| formula | space group | method | imaginary dielectric function ε2 (interband only) at 2 eV |
|---|---|---|---|
| CdLa5S4 | I4/m, #87 | ML-r²SCAN+rVV10 | 5.73 |
| Bi4FeRh3Ca2 | P-4m2, #115 | ML-DFT (r2SCAN) | 12.4 |
| CuCa2Ba2 | P4/mmm, #123 | ML-DFT (r2SCAN) | 7.0 |
| Pr2Co2SiC | Immm | ML-DFT (r2SCAN) | 17.3 |
| Ni8ZnAl3Sc2C6 | C2/c, #15 | ML-DFT (r2SCAN) | 15.0 |
| Mg2Zr2ZnAg3Au4 | P-3m1 | ML-DFT (r2SCAN) | 15.3 |
| HfScP | Pnma, #62 | ML-DFT (r2SCAN) | 16.8 |
| Zr2OsGa2 | Immm | ML-DFT (r2SCAN) | 16.8 |